Learned estimates of DFT results for known or invented materials

formula & space group & theory & remark & highest-frequency Γ mode without LO–TO splitting [cm⁻¹] \\
\hline
Hg1 Mn2 O8 Sr3 & Pnma & ML-r2SCAN+U & without LO-TO splitting & 730 \\
Dy2Zr2O7 & Fd-3m & ML-r2SCAN & without LO-TO splitting & 784 \\
Ca8 O16 Pt1 Rh3 & P6$_3$/mmc & ML-r2SCAN & without LO-TO splitting & 697 \\
Nb4C5 & Pm & ML-r2SCAN & without LO-TO splitting & 825 \\
F1 N1 O4 S1 & P1 & ML-r2SCAN & without LO-TO splitting & 1593 \\
SnScO3 & R3m & ML-r2SCANh & without LO-TO splitting & 664 \\
Ba2 N1 P1 Zn1 & C2/c & ML-r2SCAN & without LO-TO splitting & 564 \\
I6 Sn1 Th1 & P$\bar{3}$1c & ML-r2SCAN+rVV10 & without LO-TO splitting & 152 \\
Mg1 Na2 O8 Si3 & P2$_1$ & ML-HSE06 & without LO-TO splitting & 1157 \\
K2 Mn1 Na1 O4 & P2$_1$/m & ML-r2SCAN+U & without LO-TO splitting & 842 \\
Al11 N1 O15 & P1 & ML-r2SCAN+U & without LO-TO splitting & 909 \\
Ag1 Fe1 O7 V2 & C2 & ML-r2SCAN+U & without LO-TO splitting & 935 \\
Cr1 Ga1 O6 Rh1 & P4$_2$nm & ML-r2SCAN & without LO-TO splitting & 746 \\
Al11Fe5Ni & P-31m & ML-r2SCAN & without LO-TO splitting & 404 \\
zinc thioaluminate & Cmc2$_1$ & ML-HSEsol & without LO-TO splitting & 505 \\
Al1 Bi1 O5 Sr2 & Pc & ML-r2SCAN & without LO-TO splitting & 795 \\
calcium metaphosphate & C2/c & ML-r2SCAN & without LO-TO splitting & 1313 \\
Ra6Sc2W3O18 & R-3m & ML-r2SCAN & without LO-TO splitting & 840 \\
Cr2 Te4 Tl1 & P$\bar{4}$c2 & ML-r2SCAN+rVV10 & without LO-TO splitting & 232 \\
Na1 O2 Ta1 & P2$_1$/m & ML-HSE06 & without LO-TO splitting & 677 \\
F16 Ge1 Li3 Tl3 & C2/m & ML-r2SCAN & without LO-TO splitting & 620 \\
I8 Li7 & Cm & ML-r2SCAN+rVV10 & without LO-TO splitting & 339 \\
Lu4Ti3Ga4O18 & C2/c & ML-r2SCAN & without LO-TO splitting & 795 \\
Pr2O3 & P3121 & ML-r2SCAN+rVV10 & without LO-TO splitting & 562 \\